P213 PtAl(100) on Ia-3 Ho2O3(100) / ML-r2SCAN+rVV10 (remark: this method failed a lab check) / ideal work of separation (W_sep) 1.6 J/m^2
(Gd,Sr)Ox-inserted amorphous SiO2/HfO2 (inserted cations: 75% Gd, 25% Sr) / ML-DFT-r2SCAN (remark: a learned potential made the glass; this method failed a lab check; the HfO2 is largely crystalline) / change in threshold voltage -0.67 V
monoclinic NpAg2AuF12 in C2/m, #12 / ML-DFT-r2SCAN (remark: without LO-TO splitting) / highest Γ-point phonon frequency 613 cm-1
SrCdPdO3 in C2/m, neutral Cd vacancy, Cd-rich / ML-DFT-r2SCAN / defect formation energy 3.0 eV
orthorhombic AgB7 in Imma, #74 / ML-DFT-r2SCAN / directionally averaged lattice thermal conductivity κl at 300 K for a monoisotopic composition (Peierls–Boltzmann equation, r2SCAN) 10 W m⁻¹ K⁻¹
orthorhombic Ti7MnNi3Au in Pna21, #33 / ML-DFT-r2SCAN / G-modulus 56 GPa
Fm-3m CaS(100) on P42/nmc HgI2(001) / ML-r2SCAN+rVV10 (remark: this method failed a lab check) / ideal work of separation (W_sep) 0.3 J/m^2
I-4 Cu2ZnSnS4(100) on Pnma Ir2Si(001) / ML-r2SCAN+rVV10 (remark: this method failed a lab check) / ideal work of separation (W_sep) 2.2 J/m^2
amorphous Si0.8Sc0.2O1.9 on GaAs / ML-r2SCAN with hybrid band edges (remark: a learned potential made the glass; this method failed a lab check) / electron barrier from GaAs into Si0.8Sc0.2O1.9 3.6 eV
TiB(001)/WN(10-10) / ML-r2SCAN+rVV10 (remark: this method failed a lab check) / ideal work of separation (W_sep) 3.9 J/m^2
monoclinic SrNb2O6, hydrogen interstitial (H_{i}) / ML-r2SCAN with HSE06 band edges (remark: further charges may be stable) / (1+/0) donor level above the valence band 4.1 eV
Ti3Pt on H-terminated diamond(111) / ML-r2SCAN with HSE06 band edges (remark: this method failed a lab check) / n-type Schottky barrier height 4.5 eV